amorphous (SiO<sub>2</sub>)<sub>0.99</sub>(Lu<sub>2</sub>O<sub>3</sub>)<sub>0.01</sub>
functional: ML-DFT (r2SCAN)
remark: a learned potential made the glass
static relative permittivity ε<sub>r</sub>: 3.91

amorphous B<sub>0.47</sub>Si<sub>0.36</sub>La<sub>0.17</sub>O<sub>1.14</sub>N<sub>0.36</sub>
functional: ML-DFT (r2SCAN)
remark: a learned potential made the glass
static relative permittivity ε<sub>r</sub>: 8.1

amorphous (ZnO)<sub>0.473</sub>(B<sub>2</sub>O<sub>3</sub>)<sub>0.183</sub>(SiO<sub>2</sub>)<sub>0.225</sub>(WO<sub>3</sub>)<sub>0.118</sub>
functional: ML-DFT (r2SCAN)
remark: a learned potential made the glass
static relative permittivity ε<sub>r</sub>: 7.50

amorphous (In<sub>2</sub>O<sub>3</sub>)<sub>0.481</sub>(SiO<sub>2</sub>)<sub>0.326</sub>(HfO<sub>2</sub>)<sub>0.193</sub>
functional: ML-DFT (r2SCAN)
remark: a learned potential made the glass
static relative permittivity ε<sub>r</sub>: 13.7

amorphous Bi50Al35Co15 oxynitride with 20% N
functional: ML-DFT (r2SCAN)
remark: a learned potential made the glass
static relative permittivity ε<sub>r</sub>: 18.7

amorphous Si<sub>49</sub>N<sub>33</sub>O<sub>18</sub> (at.%, mass density 2.503 g cm⁻³)
functional: ML-DFT (r2SCAN)
remark: a learned potential made the glass
static relative permittivity ε<sub>r</sub>: 8.6

amorphous Al43Ta41Hf16 oxide
functional: ML-DFT (r2SCAN)
remark: a learned potential made the glass
static relative permittivity ε<sub>r</sub>: 13.8

amorphous (Ta<sub>2</sub>O<sub>5</sub>)<sub>0.639</sub>(ZnO)<sub>0.361</sub>
functional: ML-DFT (r2SCAN)
remark: a learned potential made the glass
static relative permittivity ε<sub>r</sub>: 18.4

amorphous Ga83Zr17 at 2.224 g/cm³
functional: ML-DFT (r2SCAN)
remark: a learned potential made the glass
static relative permittivity ε<sub>r</sub>: 18.6

amorphous (Ga<sub>2</sub>O<sub>3</sub>)<sub>0.228</sub>(BaO)<sub>0.43</sub>(SrO)<sub>0.304</sub>(In<sub>2</sub>O<sub>3</sub>)<sub>0.038</sub>
functional: ML-DFT (r2SCAN)
remark: a learned potential made the glass
static relative permittivity ε<sub>r</sub>: 13.7

amorphous Ge<sub>25</sub>Te<sub>42</sub>Se<sub>33</sub> (at.%)
functional: ML-DFT (r2SCAN)
remark: a learned potential made the glass
static relative permittivity ε<sub>r</sub>: 15.5

amorphous (Al<sub>2</sub>O<sub>3</sub>)<sub>0.51</sub>(Ta<sub>2</sub>O<sub>5</sub>)<sub>0.27</sub>(La<sub>2</sub>O<sub>3</sub>)<sub>0.22</sub>
functional: ML-DFT (r2SCAN)
remark: a learned potential made the glass
static relative permittivity ε<sub>r</sub>: 15.0

amorphous B<sub>0.54</sub>Al<sub>0.46</sub>O<sub>0.93</sub>N<sub>0.38</sub>
functional: ML-DFT (r2SCAN)
remark: a learned potential made the glass
static relative permittivity ε<sub>r</sub>: 6.60

amorphous Si94Co6 oxynitride with 44% N
functional: ML-DFT (r2SCAN)
remark: a learned potential made the glass
static relative permittivity ε<sub>r</sub>: 6.20

amorphous (SiO<sub>2</sub>)<sub>0.81</sub>(La<sub>2</sub>O<sub>3</sub>)<sub>0.19</sub>
functional: ML-DFT (r2SCAN)
remark: a learned potential made the glass
static relative permittivity ε<sub>r</sub>: 9.7

amorphous (GeO<sub>2</sub>)<sub>0.98</sub>(Y<sub>2</sub>O<sub>3</sub>)<sub>0.02</sub>
functional: ML-DFT (r2SCAN)
remark: a learned potential made the glass
static relative permittivity ε<sub>r</sub>: 6.23

amorphous Si78B22 oxynitride with 43% N
functional: ML-DFT (r2SCAN)
remark: a learned potential made the glass
static relative permittivity ε<sub>r</sub>: 5.29

amorphous Al53C47 oxide
functional: ML-DFT (r2SCAN)
remark: a learned potential made the glass
static relative permittivity ε<sub>r</sub>: 6.03

amorphous Sb<sub>40</sub>P<sub>8</sub>Te<sub>52</sub> (at.%)
functional: ML-DFT (r2SCAN)
remark: a learned potential made the glass
static relative permittivity ε<sub>r</sub>: 41.8

amorphous B<sub>0.61</sub>Si<sub>0.39</sub>O<sub>0.598</sub>N<sub>0.731</sub>
functional: ML-DFT (r2SCAN)
remark: a learned potential made the glass
static relative permittivity ε<sub>r</sub>: 5.07

amorphous (SiO<sub>2</sub>)<sub>0.58</sub>(CaO)<sub>0.16</sub>(ZnO)<sub>0.16</sub>(ZrO<sub>2</sub>)<sub>0.1</sub>
functional: ML-DFT (r2SCAN)
remark: a learned potential made the glass
static relative permittivity ε<sub>r</sub>: 7.8

amorphous Ga19As15Te66
functional: ML-DFT (r2SCAN)
remark: a learned potential made the glass
static relative permittivity ε<sub>r</sub>: 23.5

amorphous Te53In17Se30
functional: ML-DFT (r2SCAN)
remark: a learned potential made the glass
static relative permittivity ε<sub>r</sub>: 28.7

amorphous (TiO<sub>2</sub>)<sub>0.93</sub>(Nb<sub>2</sub>O<sub>5</sub>)<sub>0.07</sub>
functional: ML-DFT (r2SCAN)
remark: a learned potential made the glass
static relative permittivity ε<sub>r</sub>: 31.9

amorphous (TeO<sub>2</sub>)<sub>0.53</sub>(ZnO)<sub>0.37</sub>(HfO<sub>2</sub>)<sub>0.1</sub>
functional: ML-DFT (r2SCAN)
remark: a learned potential made the glass
static relative permittivity ε<sub>r</sub>: 16.6

amorphous Si43H57 at 2.156 g/cm³
functional: ML-DFT (r2SCAN)
remark: a learned potential made the glass
static relative permittivity ε<sub>r</sub>: 10.5

amorphous (SiO<sub>2</sub>)<sub>0.788</sub>(P<sub>2</sub>O<sub>5</sub>)<sub>0.212</sub>
functional: ML-DFT (r2SCAN)
remark: a learned potential made the glass
static relative permittivity ε<sub>r</sub>: 4.20

amorphous Ca55Hf45 oxide
functional: ML-DFT (r2SCAN)
remark: a learned potential made the glass
static relative permittivity ε<sub>r</sub>: 15.5

amorphous (MgO)<sub>0.78</sub>(Al<sub>2</sub>O<sub>3</sub>)<sub>0.22</sub>
functional: ML-DFT (r2SCAN)
remark: a learned potential made the glass
static relative permittivity ε<sub>r</sub>: 9.4

amorphous Si85Ni15 oxide
functional: ML-DFT (r2SCAN)
remark: a learned potential made the glass
static relative permittivity ε<sub>r</sub>: 4.26

amorphous (GeO<sub>2</sub>)<sub>0.38</sub>(SrO)<sub>0.28</sub>(WO<sub>3</sub>)<sub>0.19</sub>(SnO<sub>2</sub>)<sub>0.15</sub>
functional: ML-DFT (r2SCAN)
remark: a learned potential made the glass
static relative permittivity ε<sub>r</sub>: 10.4

amorphous GeO<sub>0.959</sub>N<sub>0.694</sub>
functional: ML-DFT (r2SCAN)
remark: a learned potential made the glass
static relative permittivity ε<sub>r</sub>: 9.1